Surrogate-model predictions

C2/m Pt3Si(11-1) on Pm-3m BaMoO3(110)
functional: ML-predicted r2SCAN+rVV10
work of separation: 1.76 J/m²

I4/mmm In(001) on Cmcm YSi(111)
functional: ML-predicted r2SCAN+rVV10
work of separation: 1.37 J/m²

Nb(100) on top of HgIn(01-12)
functional: ML-predicted r2SCAN+rVV10
work of separation: 2.62 J/m²

Ce(111)/α-cristobalite-type SiO2(111)
functional: ML-predicted r2SCAN+rVV10
remark: this method failed a lab check: a work of adhesion's change between two substrates
work of separation: 1.55 J/m²

Pm-3m ScRh3(100) on Ibam Ti6Ge5(010)
functional: ML-predicted r2SCAN+rVV10
work of separation: 4.69 J/m²

CuAu(101) on ZnGa2O4(001) (spinel structure)
functional: ML-predicted r2SCAN+rVV10
remark: this method failed a lab check: a work of adhesion's change between two substrates
work of separation: 0.98 J/m²

Ir4Si5(001) on top of MgTe2O5(010)
functional: ML-predicted r2SCAN+rVV10
remark: this method failed a lab check: work of separation
work of separation: 2.05 J/m²

SrSn2As2(0001) on top of TbHg(100)
functional: ML-predicted r2SCAN+rVV10
work of separation: 1.65 J/m²

Au(111) on top of BaCu2O2(100)
functional: ML-predicted r2SCAN+rVV10
remark: this method failed a lab check: work of separation
work of separation: 1.21 J/m²

Fm-3m HfN(100) on Pm-3m CoGa(110)
functional: ML-predicted r2SCAN+rVV10
work of separation: 2.67 J/m²

Ag(111) on top of SiTe2(10-10)
functional: ML-predicted r2SCAN+rVV10
work of separation: 0.91 J/m²

Sc2Si2O7(010) on top of HfS2(0001)
functional: ML-predicted r2SCAN+rVV10
work of separation: 0.39 J/m²

P-3m1 Pr2O2S(0001) on I41/a ZrGeO4(001)
functional: ML-predicted r2SCAN+rVV10
work of separation: 1.27 J/m²

Mg(0001)/ZnF2(110)
functional: ML-predicted r2SCAN+rVV10
remark: this method failed a lab check: a work of adhesion's change between two substrates
work of separation: 1.19 J/m²

Au(001)/Nb2O5(110)
functional: ML-predicted r2SCAN+rVV10
remark: this method failed a lab check: a work of adhesion's change between two substrates
work of separation: 0.69 J/m²

WB(001) on top of CoSi(100)
functional: ML-predicted r2SCAN+rVV10
work of separation: 3.92 J/m²

YB2(10-11) on top of NaF(100)
functional: ML-predicted r2SCAN+rVV10
remark: this method failed a lab check: work of separation
work of separation: 0.72 J/m²

Pm-3m LaMg(100) on Fm-3m Ag(111)
functional: ML-predicted r2SCAN+rVV10
work of separation: 1.93 J/m²

Nb3B2(110) on top of TaC(100)
functional: ML-predicted r2SCAN+rVV10
work of separation: 3.85 J/m²

TbMg(110) on top of ZrSi2(021)
functional: ML-predicted r2SCAN+rVV10
work of separation: 2.53 J/m²

Ti3Se4(10-10) on top of SrHg(110)
functional: ML-predicted r2SCAN+rVV10
work of separation: 1.24 J/m²

La2SiO5(10-1) on top of Sr3GeO(100)
functional: ML-predicted r2SCAN+rVV10
work of separation: 0.89 J/m²

Ni2Si(101) on top of Cu(110)
functional: ML-predicted r2SCAN+rVV10
work of separation: 3.39 J/m²

TiAl(101)/YAlO3(010)
functional: ML-predicted r2SCAN+rVV10
remark: this method failed a lab check: a work of adhesion's change between two substrates
work of separation: 2.61 J/m²

NaMgF3(010) on top of SmSI(0001)
functional: ML-predicted r2SCAN+rVV10
work of separation: 0.24 J/m²

Si3Ge(112) [diamond structure (110)] on top of rhombohedral LaAlO3(11-20)
functional: ML-predicted r2SCAN+rVV10
work of separation: 1.85 J/m²

α-W(110) on top of KBr(100)
functional: ML-predicted r2SCAN+rVV10
remark: this method failed a lab check: work of separation
work of separation: 0.36 J/m²

YGe(001) on top of PtCoO2(0001)
functional: ML-predicted r2SCAN+rVV10
work of separation: 4.73 J/m²

TaB(010) on top of Th3N4(0001)
functional: ML-predicted r2SCAN+rVV10
remark: this method failed a lab check: work of separation
work of separation: 3.52 J/m²

MgAu(110) on top of ZnGeAs2(110)
functional: ML-predicted r2SCAN+rVV10
remark: this method failed a lab check: work of separation
work of separation: 1.32 J/m²

P63/mmc Zr2InN(10-10) on P6222 TaGe2(10-10)
functional: ML-predicted r2SCAN+rVV10
work of separation: 2.71 J/m²

SiO2(101) (P4_12_12) on top of SrCaSi(001)
functional: ML-predicted r2SCAN+rVV10
work of separation: 3.01 J/m²